Surrogate-model predictions

With estimated HSE06, we obtain for the Sr_Zr-W_Zr pair in monoclinic ZrO2 [P21/c] an association energy for Sr_Zr(-2) + W_Zr(-1) → Sr_Zr–W_Zr(-3) of -0.23 eV.
With surrogate HSE06, we obtain for the Zr_Zn-Li_i complex in zinc-blende ZnTe an association energy for Zr_Zn(+2) + Li_i(+1) → Zr_Zn–Li_i(+3) of -0.61 eV.
Calculations on a nearest-neighbor pair of Sr on the Al site and I substituting for O in theta-Al2O3 [C2/m] with ML-HSE06 yield a binding energy of the pair in charge state +3 of 1.47 eV.
Calculations on N on Te's site next to P on Te's site in zinc-blende CdTe [F-43m] with surrogate HSE06 yield a binding energy (positive if they attract) (between neutral defects) of 0.86 eV.
Calculations on Te on Si's site next to interstitial Na in silicon with ML-predicted HSE06 yield an energy lowering upon pairing, Te_Si(0) + Na_i(+1) → Te_Si–Na_i(+1) of 0.41 eV.
Calculations on a K interstitial beside Sn replacing an In atom in zinc-blende InP [F-43m] with ML-HSE06 yield a reaction energy gain for Sn_In(+1) + K_i(+1) + 2 e⁻ → Sn_In–K_i(0) of -0.28 eV.
Calculations on iron on the indium site paired with zinc on the indium site in c-In2O3 with surrogate HSE06 yield a binding energy (positive if they attract) (Fe_In(0) + Zn_In(+1) → Fe_In–Zn_In(+1)) of 0.42 eV.
With estimated HSE06, we obtain for a complex of a Cr_i interstitial and an extra, interstitial Ga atom in wurtzite GaN a complex binding energy for total charge +4 of -0.72 eV.